Output of a DFT surrogate for real and hypothetical materials (not first-principles results)

ML-DFT (r2SCAN) run on AcOI (space group Imm2), neutral O vacancy, O-rich finished: defect formation energy = 6.94 eV
ML-r2SCAN+rVV10 run on amorphous Si56Co44 oxynitride with 69% N (remark: a learned potential made the glass) finished: energy of formation from the elements = -1.24 eV atom⁻¹
an ML model of a dielectric-dependent hybrid with spin–orbit coupling run on LaScO3/BaTiO3 heterojunction on a (001) CaZr0.5Ti0.5O3 substrate (remark: this method failed a lab check) finished: conduction band offset of BaTiO3 with respect to LaScO3 = -2.80 eV
ML-r2SCAN with HSE06's shift run on amorphous Te65Se25Ge10 (remark: a learned potential made the glass; this method failed a lab check) finished: estimated Tauc gap = 0.69 eV
ML-DFT (r2SCAN) run on Mg2SiGe (space group P63/mmc) finished: shear modulus μ = 29.3 GPa
ML-DFT (r2SCAN) run on TiNi3 contact on GaN(0001) finished: γ_int = 1.73 J m⁻²
ML-r2SCAN+rVV10 run on amorphous Sb30Te70 (remark: a learned potential made the glass) finished: elastic modulus = 20.9 GPa
ML-r2SCAN+rVV10 run on amorphous Se87Ge13 (remark: a learned potential made the glass) finished: elastic modulus = 12.1 GPa
ML-r2SCAN, quasi-harmonic to first order run on As2W3O12 (space group C2/c) finished: average linear CTE at 300 K (r2SCAN) = 9.5 10⁻⁶/K
ML-PBEsol with spin–orbit coupling run on Ba2PdCu (space group R3m) finished: electrical resistivity at 300 K = 25.3 uOhm cm
ML-r2SCAN+rVV10 run on SrGa2Cl8 (space group P2/c), temp. 300 K finished: isotopically pure lattice thermal conductivity = 0.45 W m-1 K-1
ML-DFT (r2SCAN) run on Hf9Zr3PN3 (space group P4/mbm) finished: ΔH_f = -0.93 eV atom⁻¹
ML-DFT (r2SCAN) run on Sn(NH3)2F4 (space group P21/c) finished: clamped-ion dielectric permittivity ε(∞) = 2.24
ML-DFT (r2SCAN) run on antimony in rhodium at 650 K finished: free energy of solute segregation to grain boundaries = -0.66 eV
ML-hybrid DFT (HSE06) run on wurtz-stannite Cu2HgSiSe4, Tb_{Hg} defect (remark: further charges may be stable; 4f levels left out) finished: (0/1+) thermodynamic transition level above the valence band edge = 1.05 eV
ML-DFT (r2SCAN) run on Li2Mg2ZrAg4Te7 (space group Cc) finished: static k value = 10.0
ML-r2SCAN with HSE06's shift run on amorphous ZrO2-TiO2-SrO (molar ratio 45:43:12) (remark: a learned potential made the glass; this method failed a lab check) finished: estimated Tauc gap = 4.36 eV
ML-r2SCAN+U run on TaVCdNi5O12 (space group Cm) finished: compression modulus = 141 GPa
an ML model of a dielectric-dependent hybrid with spin–orbit coupling run on KNbO3/SrZr0.75Ge0.25O3 heterojunction on a (001) KNb0.75Sb0.25O3 substrate (remark: this method failed a lab check) finished: conduction band offset of SrZr0.75Ge0.25O3 with respect to KNbO3 = 2.88 eV
ML-DFT (r2SCAN) run on BeTb2S4 (space group R-3) finished: static k value = 13.4
ML-r2SCAN with HSE06 band edges run on SnTi3O7 (space group P21/m), interstitial O, in the growth that favours it most (remark: further charges may be stable) finished: defect formation energy E^f for a mid-gap Fermi level = 1.81 eV
ML-DFT (r2SCAN) run on LiFe3Al9 (space group C2/m) finished: shear modulus μ = 75 GPa
an ML model of a learned potential run on amorphous Si79La21 oxide finished: density = 3.07 g cm⁻³
ML-DFT (r2SCAN) run on Sc3FeCo5H7 (space group P2/m) finished: estimated energy band gap = 0.00 eV